Output of a DFT surrogate for possibly hypothetical materials (not simulated directly)

TaS₂–single-layer SnSe₂ interface; ML-r²SCAN+rVV10; W_ad (unrelaxed) 0.25 J/m²
RuAl(110)–single-layer ZrS₂ interface; ML-r²SCAN+rVV10; W_ad (unrelaxed) 1.99 J/m²
monolayer WSSe (Se side down) on Mg(10-10); ML-r²SCAN+rVV10; W_ad (unrelaxed) 0.43 J/m²
Cu(100)–single-layer SnO interface; ML-r²SCAN+rVV10; W_ad (unrelaxed) 1.24 J/m²
Zn(0001)–single-layer PbI₂ interface; ML-r²SCAN+rVV10; W_ad (unrelaxed) 0.26 J/m²
Cu(100)–single-layer MoS₂ interface; ML-r²SCAN+rVV10; W_ad (unrelaxed) 1.12 J/m²
Ir(100)–single-layer WSSe (S side down) interface; ML-r²SCAN+rVV10; W_ad (unrelaxed) 1.65 J/m²
HfSiS–single-layer WSSe (S side down) interface; ML-r²SCAN+rVV10; W_ad (unrelaxed) 0.29 J/m²
Ni(111)–single-layer HfS₂ interface; ML-r²SCAN+rVV10; W_ad (unrelaxed) 1.34 J/m²
Tl(0001)–single-layer HfS₂ interface; ML-r²SCAN+rVV10; W_ad (unrelaxed) 0.56 J/m²
Os(0001)–single-layer phosphorene interface; ML-r²SCAN+rVV10; W_ad (unrelaxed) 3.72 J/m²
monolayer h-BN on Pt(111); ML-r²SCAN+rVV10; W_ad (unrelaxed) 0.49 J/m²
ZrSiS–single-layer HfSe₂ interface; ML-r²SCAN+rVV10; W_ad (unrelaxed) 0.27 J/m²
monolayer PtTe2 on ZrSiSe; ML-r²SCAN+rVV10; W_ad (unrelaxed) 0.32 J/m²
monolayer GaTe on Tl(10-10); ML-r²SCAN+rVV10; W_ad (unrelaxed) 0.34 J/m²
monolayer MoSSe (S side down) on TiSe2; ML-r²SCAN+rVV10; W_ad (unrelaxed) 0.28 J/m²
monolayer WSSe (S side down) on V(110); ML-r²SCAN+rVV10; W_ad (unrelaxed) 1.90 J/m²
Nb₂CS₂–single-layer BiOI interface; ML-r²SCAN+rVV10; W_ad (unrelaxed) 0.26 J/m²
HfSiS–single-layer GaSe interface; ML-r²SCAN+rVV10; W_ad (unrelaxed) 0.27 J/m²
Ti₃C₂Cl₂–single-layer ZrNCl interface; ML-r²SCAN+rVV10; W_ad (unrelaxed) 0.23 J/m²
TiTe₂–single-layer WSSe (Se side down) interface; ML-r²SCAN+rVV10; W_ad (unrelaxed) 0.28 J/m²
TaSe₂–single-layer ZrSe₂ interface; ML-r²SCAN+rVV10; W_ad (unrelaxed) 0.26 J/m²
monolayer PdSe2 on PtTe2; ML-r²SCAN+rVV10; W_ad (unrelaxed) 0.31 J/m²
Os(101̄0)–single-layer GaTe interface; ML-r²SCAN+rVV10; W_ad (unrelaxed) 1.57 J/m²
monolayer InSe on Ni(100); ML-r²SCAN+rVV10; W_ad (unrelaxed) 1.88 J/m²
Bi(011̄2)–single-layer PdS₂ interface; ML-r²SCAN+rVV10; W_ad (unrelaxed) 0.37 J/m²
monolayer α-In2Se3 (tetrahedral In down) on WSi2(110); ML-r²SCAN+rVV10; W_ad (unrelaxed) 1.67 J/m²
Ag(111)–single-layer antimonene interface; ML-r²SCAN+rVV10; W_ad (unrelaxed) 0.90 J/m²
Td-WTe₂–single-layer MoSi₂N₄ interface; ML-r²SCAN+rVV10; W_ad (unrelaxed) 0.26 J/m²
CoSi₂(111)–single-layer PdS₂ interface; ML-r²SCAN+rVV10; W_ad (unrelaxed) 1.14 J/m²
Rh(110)–single-layer phosphorene interface; ML-r²SCAN+rVV10; W_ad (unrelaxed) 5.04 J/m²
VTe₂–single-layer MoSSe (Se side down) interface; ML-r²SCAN+rVV10; W_ad (unrelaxed) 0.30 J/m²